Surrogate-model predictions

anatase TiO2 [I41/amd], complex of the O-on-Ti substitution and Sc on the Ti sublattice at nearest-neighbour separation by surrogate HSE06 => pair binding energy (O_Ti(+1) + Sc_Ti(-1) → O_Ti–Sc_Ti(0)) 0.48 eV
rutile SnO2, W replacing a Sn atom beside a Sb atom occupying a Sn site by ML-HSE06 => binding energy (positive if they attract) (Fermi level at the valence band's top) -0.67 eV
β-Si3N4, C on Si's site next to interstitial Na by estimated HSE06 => binding energy with the Fermi level at mid-gap 0.64 eV
C [Fd-3m], Ge_C-Li_i pair by ML-estimated HSE06 => binding energy in the neutral charge state 0.67 eV
alpha-SnO [P4/nmm], Sn vacancy beside Zr at a Sn site by estimated HSE06 => stabilization energy of the pair in Zr_Sn(0) + v_Sn(-2) → Zr_Sn–v_Sn(-2) 0.1 eV
monoclinic HfO2, 1NN complex of Nb occupying one Hf site with the W-on-Hf substitution by ML-estimated HSE06 => binding energy of the complex formed via Nb_Hf(0) + W_Hf(0) → Nb_Hf–W_Hf(0) 0.05 eV
wurtzite ZnO, 1NN complex of a single Zr atom replacing Zn with one B atom in place of a host Zn atom by ML-predicted HSE06 => pair binding energy at total charge +3 -0.61 eV
4H-SiC [P63mc], complex of a K atom at an interstitial site and a Li_i interstitial by ML-estimated HSE06 => energy released by the reaction K_i(+1) + Li_i(-1) → K_i–Li_i(0) 1.08 eV